These calculated values have been blurred a little, so none is exact.

Turning to Ca_{i} diffusion in ordered zinc-blende In0.5Ga0.5As (+2 charge state), the approximate DFT-r2SCAN upper limit of the migration energy for three-dimensional diffusion amounts to about 1.59 eV.
Checked the approximate DFT-r2SCAN upper limit of the migration energy for three-dimensional diffusion for F migration by the vacancy mechanism in GeO2 (P42/mnm, rutile, on O's site, paired with a vacancy of O, charge +3) (remark: The guest and the vacancy have formal charges of one sign, so they may repel, and be kept together only by the definition) and got about 1.89 eV.
Note that the approximate DFT-r2SCAN upper limit of the migration energy for three-dimensional diffusion for C migration by the vacancy mechanism in GeO2 (P3121, α-quartz, on O's site, paired with a vacancy of O, charge -2) is 3.42 eV.
For the upper limit of the migration energy within the (2 0 -1) plane for Ni_{i} diffusion in β-Ga2O3 (+1 charge state, unpaired electrons: 1), the approximate DFT-r2SCAN value is 1.5 eV.
For the upper limit of the migration energy for three-dimensional diffusion of Sb_{i} diffusion in ordered crystalline InGaZnO4 (+5 charge state) (remark: In r2SCAN a form with the displaced host atom further from the guest, or the host further rearranged, lies up to 0.8 eV below the lowest compact form; The lowest form's or the saddle's largest moves, in the smaller cell and then in HSE06, add up to over 0.8 Å, so HSE06's value is less sure), approximate DFT-r2SCAN yields 3.28 eV.
Based on approximate DFT-r2SCAN, the upper limit of the migration energy for three-dimensional diffusion for vacancy-mediated manganese diffusion on the titanium sublattice in hcp Ti is estimated at about 0.67 eV.
System: Cu_{i} diffusion in orthorhombic YF3 (+1 charge state); functional: approximate DFT-r2SCAN; upper limit of the migration energy for three-dimensional diffusion: 0.7 eV.
